Machine-learning estimates, not calculations

Formula & Space group & System & Functional & Migration barrier [eV] \\
\hline
α-quartz GeO2 & - & migration of the Se_{O}–v_{O} pair, q = 0 & estimated HSE06 hybrid DFT & 3.77 \\
bixbyite Sc2O3 & - & diffusion of interstitial Pd, q = +3 & ML-predicted r2SCAN meta-GGA & 1.8 \\
4H-SiC & - & migration of the Mo_{Si}–v_{Si} pair, q = +1 & surrogate r2SCAN meta-GGA & 5.55 \\
hcp Co & - & migration of the Sb_{Co}–v_{Co} pair & surrogate r2SCAN meta-GGA & 0.91 \\
corundum Al2O3 & - & diffusion of interstitial Fe, q = +1 & ML-estimated r2SCAN meta-GGA & 2.74 \\
ZrO2 & P42/nmc & He migration by the interstitial mechanism, tetragonal, charge 0 & ML-predicted HSE06 hybrid DFT & 1.23 \\
ordered crystalline InGaZnO4 & - & diffusion of interstitial I, q = +1 & ML-predicted r2SCAN meta-GGA & 0.85 \\
rhombohedral LiTaO3 & - & diffusion of interstitial Br, q = +1 & estimated r2SCAN meta-GGA & 1.03 \\
orthorhombic NiSi & - & migration of the Ti_{Si}–v_{Si} pair & ML-predicted r2SCAN meta-GGA & 1.68 \\
ordered zinc-blende InGaAs2 & - & diffusion of interstitial Pt, q = 0 & ML-estimated r2SCAN meta-GGA & 0.55 \\
Ni & Fm-3m & As migration by the vacancy mechanism, fcc, on Ni's site, paired with a vacancy of Ni & ML-r2SCAN meta-GGA & 1.23 \\
Rh & Fm-3m & I migration by the vacancy mechanism, fcc, on Rh's site, paired with a vacancy of Rh & estimated r2SCAN meta-GGA & 1.76 \\
rhombohedral YOF & - & diffusion of interstitial N, q = +1 & surrogate r2SCAN meta-GGA & 1.44 \\
zircon-type HfSiO4 & - & diffusion of interstitial Ag, q = +2 & estimated r2SCAN meta-GGA & 0.31 \\
tetragonal SrTiO3 & - & diffusion of interstitial Zr, q = +2 & surrogate r2SCAN meta-GGA & 1.83 \\
ZnTe & - & diffusion of interstitial C, q = -1 & estimated r2SCAN meta-GGA & 0.57 \\
Ge & - & diffusion of interstitial Sb, q = 0 & estimated HSE06 hybrid DFT & 0.61 \\
β-Si3N4 & - & diffusion of interstitial P, q = +3 & surrogate HSE06 hybrid DFT & 0.72 \\
MgO & - & diffusion of interstitial Co, q = +3 & ML-predicted r2SCAN meta-GGA & 0.94 \\
rutile SnO2 & - & diffusion of interstitial Cr, q = +2 & ML-estimated r2SCAN meta-GGA & 0.91 \\
ZnSe & - & migration of the Re_{Zn}–v_{Zn} pair, q = +1 & estimated HSE06 hybrid DFT & 2.05 \\
CoSi2 & Fm-3m & H migration by the vacancy mechanism, fluorite-type, on Si's site, paired with a vacancy of Si & ML-estimated r2SCAN meta-GGA & 1.42 \\
diamond-cubic C & - & diffusion of interstitial Al, q = -1 & surrogate HSE06 hybrid DFT & 3.64 \\
fluorite-type CaF2 & - & migration of the Ta_{Ca}–v_{Ca} pair, q = +1 & ML-estimated r2SCAN meta-GGA & 2.94 \\